Estimated by a model fitted to DFT

Cmcm BaCu4S3(010) on Pnnm FeP2(010) / surrogate r²SCAN+rVV10 / work of separation (WoS): 0.51 J/m2
film of Ir₃Ge₇ (110) on DyNiSb (110) / surrogate r²SCAN+rVV10 (remark: this method failed a lab check: work of separation) / work of separation (WoS): 2.3 J/m2
film of Fe (111) on SnF₃ (111) / surrogate r²SCAN+rVV10 (remark: this method failed a lab check: work of separation) / work of separation (WoS): 1.19 J/m2
film of NiB (010) on VN (100) / surrogate r²SCAN+rVV10 / work of separation (WoS): 2.57 J/m2
Cmcm TiSi2(010) on Pbcn V2C(110) / surrogate r²SCAN+rVV10 / work of separation (WoS): 4.84 J/m2
film of AgBr (100) on SnF₃ (100) / surrogate r²SCAN+rVV10 / work of separation (WoS): 0.28 J/m2
film of MgTe₂ (100) on BeS (100) / surrogate r²SCAN+rVV10 / work of separation (WoS): 0.85 J/m2
film of IrSi (011) on KYS₂ (0001) / surrogate r²SCAN+rVV10 (remark: this method failed a lab check: work of separation) / work of separation (WoS): 0.41 J/m2
R-3m PdCoO2(0001) on P4132 Nb3Al2C(100) / surrogate r²SCAN+rVV10 / work of separation (WoS): 5.09 J/m2
film of Ag (110) on cubic TaN (100) / surrogate r²SCAN+rVV10 / work of separation (WoS): 1.49 J/m2
film of Ir₃Si (101) on Mo₂B (211) / surrogate r²SCAN+rVV10 / work of separation (WoS): 5.22 J/m2
film of Ca (111) on SrCaSi (001) / surrogate r²SCAN+rVV10 (remark: this method failed a lab check: work of separation) / work of separation (WoS): 0.9 J/m2
film of NbPd₃ (112) on MgTiO₃ (01-12) / surrogate r²SCAN+rVV10 (remark: this method failed a lab check: work of separation) / work of separation (WoS): 2.25 J/m2
Pnma IrSi(011) on Fm-3m Al(100) / surrogate r²SCAN+rVV10 / work of separation (WoS): 2.66 J/m2
film of CoSi₂ (110) on Hf₃Si₂ (100) / surrogate r²SCAN+rVV10 / work of separation (WoS): 3.75 J/m2
Pm-3m VRh3(110) on Pbcn CaNb2O6(010) / surrogate r²SCAN+rVV10 (remark: this method failed a lab check: work of separation) / work of separation (WoS): 1.99 J/m2
film of LaRh (001) on Sb (0001) / surrogate r²SCAN+rVV10 / work of separation (WoS): 1.66 J/m2
film of VRh₃ (110) on BaNbO₃ (100) / surrogate r²SCAN+rVV10 / work of separation (WoS): 2.63 J/m2
P4/nmm LaCuOS(101) on Pnma PbCl2(101) / surrogate r²SCAN+rVV10 / work of separation (WoS): 0.75 J/m2
film of VRh₃ (100) on MgAl₂O₄ (100) / surrogate r²SCAN+rVV10 (remark: this method failed a lab check: work of separation) / work of separation (WoS): 2.31 J/m2
film of Ti₅Si₃ (10-11) on Ir (110) / surrogate r²SCAN+rVV10 / work of separation (WoS): 5.91 J/m2
film of TiSi₂ (021) (Cmcm) on TiAl (101) / surrogate r²SCAN+rVV10 / work of separation (WoS): 3.15 J/m2
film of Ti₂C (111) on K₂UO₄ (001) / surrogate r²SCAN+rVV10 (remark: this method failed a lab check: work of separation) / work of separation (WoS): 1.94 J/m2
Ce(001) on B-ended AlB2(0001) (aluminium diboride structure) / surrogate r²SCAN+rVV10 (remark: this method has passed no lab check, and failed one on pairs that react) / interfacial cleavage energy: 3.86 J/m2
Im-3m W(111) on P-3m1 Ti2O(0001) / surrogate r²SCAN+rVV10 / work of separation (WoS): 5.58 J/m2
film of CoGe (100) on AlF₃ (01-12) / surrogate r²SCAN+rVV10 (remark: this method failed a lab check: work of separation) / work of separation (WoS): 0.39 J/m2
film of AgInSe₂ (103) on LiI (110) / surrogate r²SCAN+rVV10 / work of separation (WoS): 0.37 J/m2
P-3m1 HfTe2(0001) on F-43m AlAs(111)A / surrogate r²SCAN+rVV10 (remark: this method failed a lab check: work of separation) / work of separation (WoS): 0.55 J/m2
Fm-3m ThP(100) on I41/amd WB(001) / surrogate r²SCAN+rVV10 / work of separation (WoS): 2.3 J/m2
film of Ca (100) on Al (100) / surrogate r²SCAN+rVV10 / work of separation (WoS): 1.7 J/m2
Cmcm Hf3AlN(010) on Pm-3m TmTl(110) / surrogate r²SCAN+rVV10 / work of separation (WoS): 2.92 J/m2
Pm-3m NbO(110) on P3221 SiO2(10-11) / surrogate r²SCAN+rVV10 (remark: this method failed a lab check: work of separation) / work of separation (WoS): 2.57 J/m2